# Neural-network predictions for known or invented materials (not calculations)

## KSrF$_{3}$ (Pm$\bar{3}$m)
ML-r2SCAN results
predicted gap slope with log volume: -2.77 eV

## Ge14O8ClBrN4 (P2/c)
ML-r²SCAN+rVV10 results
predicted gap slope with log volume: 2.43 eV

## SrLi$_{2}$C$_{4}$O$_{4}$ (C2/c)
ML-r2SCAN results
predicted gap slope with log volume: 1.43 eV

## Cu$_{5}$V$_{2}$O$_{10}$ (P$\bar{1}$)
ML-r²SCAN+U results
predicted gap slope with log volume: 0.65 eV

## MgAl$_{2}$SiN$_{4}$ (P2$_{1}$)
ML-r2SCAN results
predicted gap slope with log volume: -8.11 eV

## Sr$_{2}$AcInSe$_{5}$ (Cmc2$_{1}$)
ML-r²SCAN+rVV10 results
predicted gap slope with log volume: 0.02 eV

## Sr$_{3}$CuPtO$_{6}$ (C2/c)
ML-r2SCAN results
predicted gap slope with log volume: -0.14 eV

## MgN$_{2}$ (I4$_{1}$22)
ML-r²SCAN+rVV10 results
predicted gap slope with log volume: -0.37 eV

## N$_{14}$H$_{18}$O$_{10}$S$_{2}$ (P$\bar{1}$)
ML-r²SCAN+rVV10 results
predicted gap slope with log volume: 0.04 eV

## SnMg$_{7}$Te$_{8}$ (R3m)
ML-r²SCAN+rVV10 results
predicted gap slope with log volume: 1.62 eV

## BaYO(BO3) (#51)
ML-r2SCAN results
predicted gap slope with log volume: -3.29 eV

## Ba2CaZn3F12 (R-3m)
ML-r2SCAN results
predicted gap slope with log volume: -2.84 eV

## NaCaAlSi$_{2}$O$_{7}$ (P2$_{1}$)
ML-r2SCAN results
predicted gap slope with log volume: -4.31 eV

## ordered Sr$_{0.75}$Ca$_{2.25}$TiS$_{5}$ (Pnma)
ML-r2SCAN results
predicted gap slope with log volume: 0.75 eV

## K6In3GaB2Te12 (Amm2)
ML-r²SCAN+rVV10 results
predicted gap slope with log volume: 1.23 eV

## NaCa$_{2}$C$_{3}$H (P4/mbm)
ML-r2SCAN results
predicted gap slope with log volume: -0.53 eV

## ordered Hf$_{0.875}$Zr$_{0.125}$O$_{2}$ (Cm)
ML-r2SCAN results
predicted gap slope with log volume: -1.06 eV

## Ba$_{3}$As$_{2}$ (P$\bar{3}$m1)
ML-r²SCAN+rVV10 results
predicted gap slope with log volume: 2.65 eV

## Rb4CdAs5O15Cl (P4)
ML-r2SCAN results
predicted gap slope with log volume: -1.44 eV

## LaInMoO$_{6}$ (P$\bar{3}$1c)
ML-r2SCAN results
predicted gap slope with log volume: -0.49 eV

## Ca4B4Sb2Se6O (I-42d)
ML-r²SCAN+rVV10 results
predicted gap slope with log volume: 2.95 eV

## NaLu$_{6}$Cu$_{2}$AsSe$_{7}$S$_{6}$ (Pc)
ML-r²SCAN+rVV10 results
predicted gap slope with log volume: 1.67 eV

## Na$_{3}$Cu(CN)$_{4}$ (R3c)
ML-r2SCAN results
predicted gap slope with log volume: 1.20 eV

## MnInCrF$_{6}$ (C2)
ML-r²SCAN+U results
predicted gap slope with log volume: 1.50 eV

## Nb$_{2}$FePdBi$_{2}$ (I$\bar{4}$2d)
ML-r2SCAN results
predicted gap slope with log volume: -0.96 eV

## CdSb$_{2}$S$_{3}$Br$_{2}$ (C2/m)
ML-r²SCAN+rVV10 results
predicted gap slope with log volume: 0.57 eV

## Rb3NdO3 (C2/m)
ML-r2SCAN results
remark: 4f levels left out
predicted gap slope with log volume: -2.56 eV

## RbLaCu$_{3}$AuS$_{4}$ (P$\bar{1}$)
ML-r²SCAN+rVV10 results
predicted gap slope with log volume: 0.83 eV

## YMgInS4 (Imma)
ML-r2SCAN results
predicted gap slope with log volume: -1.85 eV

## AgSrHgSiS$_{4}$ (I$\bar{4}$)
ML-r2SCAN results
predicted gap slope with log volume: 0.46 eV

## CsK2TaTe4 (I-42m)
ML-r²SCAN+rVV10 results
predicted gap slope with log volume: 1.48 eV